These calculated values have been blurred a little, so none is exact.

For the transition level above valence band (+1/-1) of a vacancy of O next to interstitial H in cubic Y2O3 (Ia-3) (remark: the atom fills the vacancy), approximate PBE0 yields about 5.57 eV.
Approximate PBE0 | Hf on Al's site next to Zr on Al's site in alpha-Al2O3 (R-3c) | transition level above valence band (+1/0) | about 6.41 eV
The approximate r²SCAN result for the transition level above valence band (0/-1) of the In$_{Ga}$–Zn$_{Ga}$ pair in monoclinic Ga$_2$O$_3$ is 0.45 eV.
If approximate r²SCAN is used for Al on Si's site next to a vacancy of Si in 3C-SiC (F-43m) (remark: Al_Si–v_Si(0) can rearrange into a lower defect; Al_Si–v_Si(-1) can rearrange into a lower defect; Al_Si–v_Si can rearrange into a lower defect), the resulting transition level above valence band (0/-1) is 0.5 eV.
Applied to the F$_{O}$–N$_{i}$ pair in monoclinic HfO$_2$ (remark: F_O–N_i can rearrange into a lower defect), approximate PBE0 gives the transition level above valence band (+3/+2) as about 2.1 eV.
The transition level above valence band (+4/+3) for the N$_{O}$–Ta$_{Hf}$ pair in HfO$_4$Zr (Pc, monoclinic, chemically ordered alloy), according to approximate r²SCAN, is about 0.6 eV.
Here the transition level above valence band (+2/+1) for the Ga$_{Al}$–V$_{N}$ pair in w-AlN is given by approximate HSE06 as 1.0 eV.
The approximate r²SCAN result for the transition level above valence band (0/-2) of Mg on Sc's site next to interstitial H in cubic Sc2O3 (Ia-3) is about 3.51 eV.
Applied to the As$_{Si}$–O$_{i}$ pair in 4H-CSi (P6$_3$mc, hexagonal), approximate r²SCAN gives the transition level above valence band (+1/-1) as 1.26 eV.
For the Hf$_{Al}$–Li$_{Al}$ pair in wurtzite AlN (P6$_3$mc, hexagonal), the approximate HSE06 transition level above valence band (0/-1) is about 1.5 eV.
For the transition level above valence band (+2/+1) for interstitial H next to interstitial O in α-Al2O3 (R-3c), the approximate r²SCAN value is -0.83 eV.
The table lists the approximate PBE0 transition level above valence band (0/-2) for the C$_{O}$–Mg$_{Hf}$ pair in monoclinic HfO$_2$ as about 4.27 eV.
For the C$_{O}$–Ca$_{Al}$ pair in α-Al$_2$O$_3$ (R$\bar{3}$c, rhombohedral) (remark: the host may rearrange around C_O–Ca_Al(+2)), we find the approximate PBE0 transition level above valence band (+2/+1) to be about 2.18 eV.
With approximate r²SCAN, the transition level above valence band (+2/+1) for the F$_{O}$–Sc$_{Mg}$ pair in rock-salt MgO is about 4.85 eV.
For the F$_{O}$–V$_{Zr}$ pair in zircon (O$_4$SiZr), the transition level above valence band (-1/-3) expected from approximate r²SCAN is about 1.3 eV.
Density functional theory with approximate PBE0 puts the transition level above valence band (-1/-2) for the Ti$_{Hf}$–Y$_{Zr}$ pair in HfO$_4$Zr (Pc, monoclinic, chemically ordered alloy) at 4.20 eV.
Estimated transition level above valence band (0/-1) for the Be$_{Ga}$–In$_{Ga}$ pair in beta-Ga$_2$O$_3$ (C2/m, monoclinic) (approximate r²SCAN): 0.69 eV.
